Estimated by a model fitted to DFT

Formula  Symmetry  System  Functional  Remark  Result
HfO2  P21/c  vanadium migration by the interstitial mechanism, monoclinic, charge +3  ML-predicted r2SCAN  -  migration barrier 2.6 eV
α-quartz SiO2  -  Ca on Si's site next to Ge on Si's site  ML-predicted HSE06  -  binding energy of the -1 complex 0.2 eV
WS2  P63/mmc  mobile interstitial Cr in the +1 charge state, bulk 2H  ML-r2SCAN  -  hopping barrier for long-range diffusion 0.98 eV
4H-SiC  P63mc  H interstitial beside As replacing a C atom  ML-HSE06  shallow levels aren't counted  thermodynamic +2/0 level above the valence band 1.21 eV
bixbyite In2O3  Ia-3  Fe interstitial beside F substituting for O  ML-estimated HSE06  -  binding energy for F_O(+1) + Fe_i(+1) → F_O–Fe_i(+2) -0.38 eV
β-Si3N4  -  O substituting for N adjacent to the Na interstitial  ML-HSE06  shallow levels aren't counted  0/-2 ionization level above the VBM 4.44 eV
zinc-blende ZnSe  F-43m  B on Zn's site next to P on Zn's site  estimated HSE06  -  equilibrium binding energy at the conduction band's bottom 0.78 eV
corundum (Al2O3)  -  complex of a scandium atom occupying an aluminum site and a Zn_Al substitution  ML-HSE06  -  stabilization energy of the pair in Sc_Al(0) + Zn_Al(+1) → Sc_Al–Zn_Al(+1) 0.23 eV
zinc-blende AlAs  F-43m  O_As-Co_i pair  surrogate HSE06  -  charge-neutral pair binding energy 1.78 eV
ZrSiO4  I41/amd  C_Si-W_Si complex  surrogate HSE06  shallow levels aren't counted  E(+1/0) − E_VBM 4.18 eV
HfZrO4  Pc  Ti on Zr's site next to Zn on Zr's site, an ordered alloy  estimated HSE06  shallow levels aren't counted  E(-2/-3) − E_VBM 4.18 eV
rock-salt MgO  -  nearest-neighbor pair of a Sc atom occupying a Mg site and Ni at a Mg site  ML-estimated HSE06  -  charge-conserving binding energy for Ni_Mg(-1) + Sc_Mg(+1) → Ni_Mg–Sc_Mg(0) 0.55 eV